Surrogate-model predictions

Formula & Space group & Case & Functional & Remark & Result \\
\hline
SiO2 & P3221 & phosphorus migration by the interstitial mechanism, α-quartz, charge 0 & ML-HSE06 & - & diffusion barrier 1.16 eV \\
fluorite CeO2 & - & Ba at a site normally held by Ce adjacent to Te substituting for O & ML-predicted HSE06 & shallow levels aren't counted & depth of the 0/-2 level below the CBM 1.64 eV \\
diamond-cubic Ge & - & As on Ge's site next to interstitial Ge & ML-predicted HSE06 & - & fixed-charge binding energy for As_Ge(+1) + Ge_i(0) + e⁻ → As_Ge–Ge_i(0) 0.52 eV \\
theta-Al2O3 & - & nearest-neighbor pair of an extra, interstitial H atom and interstitial Cu & ML-predicted HSE06 & shallow levels aren't counted & 0/-2 thermodynamic level (from VBM) 6.53 eV \\
wurtzite GaN & - & 1NN complex of one Na atom in an interstitial position with one Li atom in place of a host Ga atom & ML-estimated HSE06 & shallow levels aren't counted & +1/0 ionization level above the VBM 0.1 eV \\
wurtzite BeO & - & nearest-neighbour configuration of one Co atom in an interstitial position and Cl occupying one O site & ML-estimated HSE06 & - & fixed-charge binding energy (q = +4) -1.92 eV \\
Cu2O & Pn-3m & interstitial Br atom carrying total charge +1, cuprite & ML-predicted r2SCAN & - & migration barrier 0.45 eV \\
SiC & F-43m & 0 state of Ru atom at an interstitial site, 3C & ML-HSE06 & - & energy barrier for diffusion (excluding formation) 2.22 eV \\
β-Ga2O3 & - & one Cl atom in an interstitial position adjacent to substitutional N on the O site & ML-HSE06 & - & charge-conserving binding energy for N_O(0) + Cl_i(+1) → N_O–Cl_i(+1) 0.53 eV \\
ferroelectric orthorhombic HfO2 & - & substitutional N on the O site directly beside substitutional In on the Hf site & surrogate HSE06 & - & pair binding energy at total charge 0 0.47 eV \\
rhombohedral LaAlO3 & - & As on the Al sublattice next to substitutional Cu on the Al site & estimated HSE06 & shallow levels aren't counted & position of the +2/+1 level above the VBM 0.85 eV \\
2H-MoS2 & P63/mmc & Hf on Mo's site next to Zn on Mo's site & estimated HSE06 & shallow levels aren't counted & ε(-1/-2) referenced to the valence band edge 0.64 eV \\
silicon & - & N on Si's site next to interstitial Fe & estimated HSE06 & - & binding energy for N_Si(-1) + Fe_i(0) → N_Si–Fe_i(-1) 1.14 eV \\
In0.5Ga0.5As, with In and Ga in alternate (001) planes (the real alloy is mostly random) & - & B substituting for Ga and a single W atom replacing Ga on neighbouring sites & surrogate HSE06 & - & association energy for B_Ga(0) + W_Ga(+2) → B_Ga–W_Ga(+2) -0.03 eV \\
zinc-blende GaAs & F-43m & Mo_Ga substitution beside aluminum on the gallium site & ML-predicted HSE06 & shallow levels aren't counted & +1/0 charge-state transition energy above the VBM 0.73 eV \\
h-BN & - & Si substituting for N beside P on the N site & surrogate HSE06 & - & stabilization energy of the pair in P_N(+1) + Si_N(+1) → P_N–Si_N(+2) 0.97 eV \\
zinc-blende CdTe & - & O_i defect in the first coordination shell of the As-on-Te substitution & ML-predicted HSE06 & - & pair binding energy (As_Te(0) + O_i(0) → As_Te–O_i(0)) 0.56 eV \\
CaF2 & - & interstitial La in the +3 charge state, fluorite-type & surrogate r2SCAN & - & activation energy for migration 3.03 eV \\
rutile GeO2 & - & P on the Ge sublattice in the first coordination shell of S occupying one O site & ML-predicted HSE06 & shallow levels aren't counted & transition level above valence band (+1/-1) 3.48 eV \\
β-Si3N4 & - & Cr_i defect as a nearest neighbour of O on the N sublattice & ML-HSE06 & - & complex binding energy, O_N(+1) + Cr_i(+1) → O_N–Cr_i(+2) -0.52 eV \\
baddeleyite (ZrO2) & - & B_Zr-Nb_Zr pair & estimated HSE06 & shallow levels aren't counted & transition level above valence band (+1/0) 0.84 eV \\
wurtzite AlN & - & Be_Al substitutional defect and one W atom in place of a host Al atom on neighbouring sites & ML-estimated HSE06 & shallow levels aren't counted & +2/+1 thermodynamic level (from VBM) 2.12 eV \\
zinc-blende InP & - & As substituting for In with substitutional As on the In site as its nearest neighbour & surrogate HSE06 & - & binding energy for As_In(+1) + As_In(+1) → As_In–As_In(+2) 0.34 eV \\
wurtzite ZnO & P63mc & nearest-neighbor pair of a Sb_Zn substitution and chlorine in place of one oxygen atom & ML-predicted HSE06 & shallow levels aren't counted & ε(+2/+1) above the valence band maximum 2.38 eV \\
bixbyite In2O3 & Ia-3 & complex of Fe at an In site and Mo in place of one In atom & surrogate HSE06 & shallow levels aren't counted & transition level above valence band (+3/+2) 1.22 eV \\
TiC & Fm-3m & Te migration by the vacancy mechanism, rock-salt, on Ti's site, paired with a vacancy of Ti & ML-r2SCAN & - & long-range migration barrier 5.33 eV \\
rutile TiO2 & P42/mnm & nearest-neighbor pair of interstitial Cu and a V_O vacancy & ML-predicted HSE06 & - & binding energy (positive if they attract) (Fermi level at mid-gap) 0.35 eV \\
SiGe, ordered as zinc blende (the real alloy is random) & - & 1NN complex of I on the Si sublattice with Ni at an interstitial site & ML-HSE06 & - & complex binding energy with E_F at the conduction band's bottom 0.41 eV \\
Y2O3 & Ia-3 & Si interstitial in the +2 charge state, bixbyite & ML-estimated r2SCAN & - & kinetic barrier to long-range diffusion 1.64 eV \\
ZnTe & F-43m & As_Te + V_Te complex in charge state -1, zinc-blende & ML-estimated HSE06 & - & long-range migration barrier 2.07 eV \\
bulk 2H-WS2 & - & Pd_int [0] & surrogate r2SCAN & - & long-range migration barrier 1.15 eV \\
tetragonal SrTiO3 & - & nearest-neighbor pair of silicon substituting for titanium and substitutional lutetium on the titanium sublattice & surrogate HSE06 & - & equilibrium binding energy at the conduction band's bottom -0.02 eV \\